Wherever a method is named below, the value is a machine-learned estimate of what it would give, not a calculation or measurement. Some random noise has been added.

As for the Au interstitial neighboring Ga incorporated on the Cd sublattice (Au_i–Ga_Cd) in zinc blende cadmium(II) telluride, the binding energy (positive if they attract) (between neutral defects) with ML-predicted HSE comes out at 1.06 eV.
Property: segregation energy (negative when the best interface site is more stable than a site inside the semiconductor); system: S substituting for Si at the interface of silicon(111) with an overlayer of Ir2Si (remark: an idealized interface); ML-predicted r²SCAN value: about -2.3 eV.
Modelling a Sn–Na defect pair (Sn$_\text{Si}$–Na$_\text{i}$) in diamond cubic elemental silicon with ML-predicted HSE, one finds that the complex binding energy for neutral defects (energy cost of separating the pair) is about 0.7 eV.
The table lists the ML-predicted r²SCAN relaxed work of adhesion for gallium(010) in contact with rutile-structured magnesium fluoride (110) across an interface containing 9.3 atoms/nm² of Al (remark: not checked against measurements) as 0.2 J/m2.
We report the ML-predicted r²SCAN relaxed separation work (lower of the values for leaving the impurity on the film or on the substrate) for bismuth(0001)/Ta-terminated aluminium diboride-structured tantalum diboride (0001) with 8.9 C atoms per square nanometre between film and substrate (remark: not checked against measurements) as 0.7 J/m2.
Applied to the C-on-Ge substitution located at the germanium(111)/ytterbium boundary (remark: an idealized interface), ML-predicted r²SCAN gives the interface segregation energy (lowest-energy interface site minus semiconductor bulk site) as about -0.76 eV.
If you need the neutral binding energy (referenced to the two isolated neutral defects, positive if pairing is favoured) for ML tungsten diselenide with a single Ru adatom sitting right next to Ni substituting for W, ML-predicted HSE gives 3.2 eV.
Evaluating the binding energy Eb for neutral defects (positive = bound) for a B–Te defect pair (Bᵢ–Te_O) in cubic scandium sesquioxide with ML-predicted HSE gives 0.1 eV.
Using ML-predicted r²SCAN, we find that the dopant segregation energy for In occupying one Si site at the plane of contact between amorphous Y0.8Ta0.2O1.7 and SiGe3(001) (remark: an idealized interface; a learned potential made the glass) is -0.3 eV.
ML-predicted r²SCAN predicts the segregation energy per dopant atom for a single vanadium interstitial at the interface between Zr5Ge3 and silicon(001) (remark: an idealized interface) to be -3.1 eV.
In the ML-predicted HSE description of a bromine–ruthenium defect pair (Br_Ge–Ru_i) in germanium, the pair binding energy (> 0 is attractive) for neutral defects is 2.0 eV.
Note that the ML-predicted r²SCAN bulk-to-interface transfer energy (dopant energy at the best interface site minus that in the semiconductor) for the Zn-on-Si substitution sitting between the gold film and the SiGe(001) surface (remark: an idealized interface) is -0.6 eV.
Based on ML-predicted HSE, the pair binding energy (neutral defects, energy released on pairing) for Li on Ge's site next to Ta on Ge's site in diamond-cubic Ge (Fd-3m) is estimated at 2.4 eV.
The ML-predicted HSE functional places the binding energy Eb for neutral defects (positive if bound) for O-site Bi paired with O-site F in HZO (Pc, an ordered alloy) at 2.6 eV.
The ML-predicted HSE association energy for neutral defects (isolated defects minus complex) for a complex of a Mn dopant on a Si site and the Ag interstitial in zinc-blende SiGe (F-43m, no. 216, alloy in an ordered configuration) is about 1.95 eV.
